Estimated by a model fitted to DFT

With surrogate HSE06, we obtain for the Lu_Hf-P_Hf complex in monoclinic HfO2 (P21/c) (remark: shallow levels aren't counted) a transition level above valence band (-2/-4) of 5.29 eV. Calculations on the Si vacancy beside a Ge_Si substitution in diamond cubic Si (Fd-3m) with surrogate HSE06 (remark: shallow levels aren't counted) yield a +1/0 ionization level above the VBM of 0.21 eV.